Compound	Space group	Method	Crystal density [g cm⁻³]
Ni3As2O8	I-4	ML-r2SCAN+U	5.3
IrCrZnF6	P3m1	ML-r2SCAN+U	6.2
HgSr	Pm-3m	ML-revTPSS	7.8
Al2InTlAs4	I-4	ML-r2SCAN+rVV10	5.5